{"compound": "LaScO3/KTaO3 heterojunction, pseudomorphic on Ba0.5Pb0.5HfO3(001)", "method": "an ML model of a dielectric-dependent hybrid with spin–orbit coupling", "remark": "this method failed a lab check", "CBO (KTaO3 relative to LaScO3) [eV]": -2.39}
{"compound": "β-Al1.25Ga0.75O3/β-Al0.25In0.5Ga1.25O3 on β-Al0.25Ga1.75O3(001)", "method": "an ML model of a dielectric-dependent hybrid with spin–orbit coupling", "remark": "this method failed a lab check", "CBO (β-Al0.25In0.5Ga1.25O3 relative to β-Al1.25Ga0.75O3) [eV]": -1.35}
{"compound": "β-Al0.75In0.5Ga0.75O3/β-Al0.75In0.25GaO3 on β-Al0.75Ga1.25O3(001)", "method": "an ML model of a dielectric-dependent hybrid with spin–orbit coupling", "remark": "this method failed a lab check", "CBO (β-Al0.75In0.25GaO3 relative to β-Al0.75In0.5Ga0.75O3) [eV]": 0.46}
{"compound": "β-Al0.5In0.25Ga1.25O3/β-Al1.25In0.25Ga0.5O3 on β-AlGaO3(010)", "method": "an ML model of a dielectric-dependent hybrid with spin–orbit coupling", "remark": "this method failed a lab check", "CBO (β-Al1.25In0.25Ga0.5O3 relative to β-Al0.5In0.25Ga1.25O3) [eV]": 0.55}
{"compound": "LaxY1−xScO3 (x = 0.5)/KNbO3 heterojunction, pseudomorphic on La0.5Y0.5ScO3(001)", "method": "an ML model of a dielectric-dependent hybrid with spin–orbit coupling", "remark": "this method failed a lab check", "CBO (KNbO3 relative to La0.5Y0.5ScO3) [eV]": -3.25}
{"compound": "β-(AlxGa1−x)2O3 (x = 0.375)/β-AlInxGa1−xO3 (x = 0.5) heterojunction, pseudomorphic on β-Ga2O3(−201)", "method": "an ML model of a dielectric-dependent hybrid with spin–orbit coupling", "remark": "this method failed a lab check", "CBO (β-AlIn0.5Ga0.5O3 relative to β-Al0.75Ga1.25O3) [eV]": -0.28}
{"compound": "NaTaO3/PbHfO3 heterojunction, pseudomorphic on AgNbO3(001)", "method": "an ML model of a dielectric-dependent hybrid with spin–orbit coupling", "remark": "this method failed a lab check", "CBO (PbHfO3 relative to NaTaO3) [eV]": -0.09}
{"compound": "Ba0.5Pb0.5Zr0.25Ti0.75O3/PbTiO3 on BaZr0.75Ti0.25O3(001)", "method": "an ML model of a dielectric-dependent hybrid with spin–orbit coupling", "remark": "this method failed a lab check", "CBO (PbTiO3 relative to Ba0.5Pb0.5Zr0.25Ti0.75O3) [eV]": 0.02}